All results below come from a machine-learned surrogate that estimates what the named method would give; none is a calculation or measurement. Some random noise has been added.

For Sn(100) on anti-anatase-type Mo2N(101) with S at a dose of 2.6e14 cm^-2 trapped beneath the film (remark: this method has passed no lab check, and failed one on pairs that react), we find the estimated r2SCAN+rVV10 relaxed film-substrate work of separation to be 1.4 J/m2.
Our estimated HSE06 estimate of the pair dissociation energy (energy needed to split the neutral pair into isolated neutral defects) for Fe at an interstitial site in the first coordination shell of a single Zr interstitial in wurtzite AlN is 0.8 eV.
Estimated r2SCAN puts the interfacial segregation energy for B on a host lattice site at the interface of Si(001) with an overlayer of HfGe (remark: an idealized interface) at about -1.0 eV.
The short answer is that the estimated HSE06 attachment energy (one extra neutral interstitial joining a neutral cluster, positive if bound) for a complex of one vacancy and four As on adjoining lattice sites in Ge with an interstitial Mn atom attached is about 2.8 eV.
In this work, the solute segregation energy (energy with the dopant at its preferred interface site less that with it in the semiconductor) for substitutional Te on the Si site placed at the Sc2Pt-on-Si(111) interface (remark: an idealized interface) at the estimated r2SCAN level is -1.73 eV.
The estimated HSE06 number for the pair stabilization energy (energy saved by combining two neutral defects into a neutral complex) of a single Cu interstitial with Mo on a host lattice site as its nearest neighbour in germanium is 2.1 eV.
Using estimated HSE06, we find that the binding energy for one Mn atom adsorbed on the sheet as a nearest neighbour of the Zn adatom in monolayer WS2 (remark: all defects neutral) is about 2.28 eV.
This section concerns the N interstitial located at the Ge(111)/PtGe2 boundary (remark: an idealized interface), whose segregation energy (dopant energy at the best interface site minus that inside the semiconductor) in estimated r2SCAN is about -1.6 eV.
For a layer of In(101) on a substrate of Ti-ended Mn5Si3-type Ti5Si3(0001) with S at a dose of 2.1e14 cm^-2 sandwiched between them (remark: this method has passed no lab check, and failed one on pairs that react), the relaxed work of separation (cost per unit area of detaching the film, with the impurity on the more favourable face) at the estimated r2SCAN+rVV10 level of theory is 2.0 J/m2.
Property: binding energy (neutral pair relative to its separate neutral parts, positive if bound); system: a defect pair in bulk 2H-WSe2 with O at an interstitial site next to the In_W substitutional defect; estimated HSE06 value: 0.59 eV.
Estimated r2SCAN predicts the segregation energy (minimum dopant energy over interface sites minus its energy within the semiconductor) for an interface between CaGe and SiGe(001) containing a substitutional As atom (remark: an idealized interface) to be -0.64 eV.
With estimated r2SCAN, the segregation energy (energy change on moving the dopant from inside the semiconductor to its most stable interface site) for Zn substituting for Si at the Mg/Si(110) interface (remark: an idealized interface) is -1.6 eV.
The association energy (energy released on pairing, with all species neutral) that estimated HSE06 assigns to a substitutional C atom with substitutional Pd as its nearest neighbour in Si (Fd-3m) is about 0.6 eV.
Within estimated HSE06, the defect binding energy (pair and separate parts all uncharged, positive means bound) for monolayer WS2 with the Nb adatom sitting right next to an adsorbed Fe atom comes to 3.51 eV.
The estimated HSE06 number for the association energy (energy released on pairing, with all species neutral) of Cd substituting for Sn adjacent to Zr at an interstitial site in litharge-type SnO is 1.7 eV.
The estimated r2SCAN+rVV10 relaxed separation energy per unit area for an overlayer of Sb(0001) on TiSi2(001) (C54 structure) with Cl at 0.89 monolayer coverage at the buried interface (remark: this method has passed no lab check, and failed one on pairs that react) is about 0.40 J/m².
The short answer is that the estimated HSE06 binding energy (neutral pair relative to its separate neutral parts, positive if bound) for one vanadium atom in an interstitial position and interstitial vanadium on neighbouring sites in bulk 2H-WS2 is 1.7 eV.
Next is α-Al2O3 containing an extra B atom between lattice sites and a single Ti interstitial as nearest neighbours, where estimated HSE06 puts the pair binding strength (energy by which the neutral pair lies below its separate neutral constituents) at 2.1 eV.
